Estimates for ideal, clean interfaces

When BaI2(001) covered by ZrTe2(0001) is calculated with ML-predicted r²SCAN+rVV10 (remark: this method failed a lab check: work of separation), the work of separation per unit area is 0.2 J m-2.
We ran ML-predicted r²SCAN+rVV10 on Y2O3(110) covered by Ir2Si(010) (remark: this method failed a lab check: work of separation) and found that its work of separation per unit area is 1.3 J m-2.
We ran ML-predicted r²SCAN+rVV10 on Ta3N5(110) covered by TaO2(100) (remark: this method failed a lab check: work of separation) and found that its work of separation per unit area is 1.6 J m-2.
We ran ML-predicted r²SCAN+rVV10 on ScGe(111) covered by Tc(10-11) and found that its work of separation per unit area is 3.7 J m-2.
We ran ML-predicted r²SCAN+rVV10 on Sr3Ti2O7(001) covered by InGaSb2(001) [zincblende (100)] and found that its work of separation per unit area is 0.8 J m-2.
We ran ML-predicted r²SCAN+rVV10 on Pm-3m LuMg(111) on P63/mmc Zn(0001) and found that its work of separation per unit area is 2.4 J m-2.
When hexagonal YSi2(10-11) covered by SrMg(111) is calculated with ML-predicted r²SCAN+rVV10, the work of separation per unit area is 1.5 J m-2.
We ran ML-predicted r²SCAN+rVV10 on hexagonal YSi2(11-20) covered by Pd7Se4(010) and found that its work of separation per unit area is 2.6 J m-2.
We ran ML-predicted r²SCAN+rVV10 on SrSn(010) covered by NbSb2(20-1) and found that its work of separation per unit area is 1 J m-2.
We ran ML-predicted r²SCAN+rVV10 on NiGe(001) covered by ThN(100) and found that its work of separation per unit area is 2.2 J m-2.
When Cmc21 Cs2Se3(010) on Fm-3m KI(100) is calculated with ML-predicted r²SCAN+rVV10, the work of separation per unit area is 0.2 J m-2.
When F-43m AlSb(111)A on F-43m ZnTe(111)B is calculated with ML-predicted r²SCAN+rVV10, the work of separation per unit area is 1.4 J m-2.
When Mo(100) covered by MgAu(111) is calculated with ML-predicted r²SCAN+rVV10, the work of separation per unit area is 3 J m-2.
We ran ML-predicted r²SCAN+rVV10 on Cmc21 Si2N2O(100) on Pnma SnSe(100) and found that its work of separation per unit area is 1.6 J m-2.
When Pnnm CuSe2(010) on P-6m2 WN(10-12) is calculated with ML-predicted r²SCAN+rVV10, the work of separation per unit area is 3.4 J m-2.
When Ta2N(10-10) covered by Nb5Te4(110) is calculated with ML-predicted r²SCAN+rVV10, the work of separation per unit area is 1.9 J m-2.